Learned estimates of DFT results for real and hypothetical materials (not first-principles results):

Cu2ZnSiS4(010)/SnS2(0001) stack; ML-r²SCAN+rVV10 (remark: this method failed a lab check); W_sep 0.33 J/m2